Neural-network predictions for known or invented materials (not first-principles results):

## Os in Ni at 550 K
ML-r²SCAN results
free energy of solute segregation to grain boundaries: -0.15 eV

## solid solution of fluorine in gold at a temperature of 650 K
ML-r²SCAN results
free energy of solute segregation to grain boundaries: -0.45 eV

## solid solution of calcium in titanium at a temperature of 450 K
ML-r²SCAN results
free energy of solute segregation to grain boundaries: -0.35 eV

## solid solution of hafnium in gold at a temperature of 750 K
ML-r²SCAN results
free energy of solute segregation to grain boundaries: -0.16 eV

## solid solution of titanium in gold at a temperature of 900 K
ML-r²SCAN results
free energy of solute segregation to grain boundaries: -0.12 eV

## solid solution of antimony in copper at a temperature of 700 K
ML-r²SCAN results
free energy of solute segregation to grain boundaries: -0.72 eV

## P in Pt at 400 K
ML-r²SCAN results
free energy of solute segregation to grain boundaries: -1.49 eV

## solid solution of selenium in silver at a temperature of 600 K
ML-r²SCAN results
free energy of solute segregation to grain boundaries: -0.32 eV

## Pd impurity in HCP Co at T = 700 K
ML-r²SCAN results
free energy of solute segregation to grain boundaries: -0.26 eV

## solid solution of rhodium in cobalt at a temperature of 600 K
ML-r²SCAN results
free energy of solute segregation to grain boundaries: -0.23 eV

## solid solution of boron in aluminum at a temperature of 900 K
ML-r²SCAN results
free energy of solute segregation to grain boundaries: -0.75 eV

## O in Pt at 500 K
ML-r²SCAN results
free energy of solute segregation to grain boundaries: -0.55 eV

## Mg in hcp Co at 900 K
ML-r²SCAN results
free energy of solute segregation to grain boundaries: -0.45 eV

## Pd in Al at 550 K
ML-r²SCAN results
free energy of solute segregation to grain boundaries: -0.38 eV

## solid solution of carbon in cobalt at a temperature of 900 K
ML-r²SCAN results
free energy of solute segregation to grain boundaries: -0.64 eV

## solid solution of tellurium in rhodium at a temperature of 450 K
ML-r²SCAN results
free energy of solute segregation to grain boundaries: -0.95 eV

## solid solution of chlorine in tungsten at a temperature of 800 K
ML-r²SCAN results
free energy of solute segregation to grain boundaries: -2.78 eV

## solid solution of niobium in molybdenum at a temperature of 600 K
ML-r²SCAN results
free energy of solute segregation to grain boundaries: -0.13 eV

## Li impurity in HCP Co at T = 700 K
ML-r²SCAN results
free energy of solute segregation to grain boundaries: -0.19 eV

## Cl in Ag at 650 K
ML-r²SCAN results
free energy of solute segregation to grain boundaries: -0.49 eV

## solid solution of titanium in rhodium at a temperature of 650 K
ML-r²SCAN results
free energy of solute segregation to grain boundaries: -0.16 eV

## Tl in Co at 600 K
ML-r²SCAN results
free energy of solute segregation to grain boundaries: -0.93 eV

## solid solution of hydrogen in nickel at a temperature of 900 K
ML-r²SCAN results
free energy of solute segregation to grain boundaries: -0.26 eV

## Rh impurity in HCP Co at T = 500 K
ML-r²SCAN results
free energy of solute segregation to grain boundaries: -0.19 eV